Estimates, from a fitted model

Columns: ML-estimated lattice parameter a [Å]; ML-estimated bulk modulus [GPa]
K0.17Li0.83NbO3 (R3c): 5.509, 120
H6 In1 K3 O6 (No. 167): 8.13, 32
CsLa0.9Ce0.1Zr6FeCl18 (P-31c): 9.96, 26
Co1 Gd1 In5 (No. 123): 4.555, 73
Eu5 Si3 (No. 193): 8.59, 39
In₀.₉₂Ge₀.₀₈Ni (No. 221): 5.973, 120
Ga1 I2 Pd5 (No. 139): 4.141, 39
Ca₀.₉₂Fe₁.₂Co₂.₈Sb₁₂.₀₄ (No. 204): 9.24, 90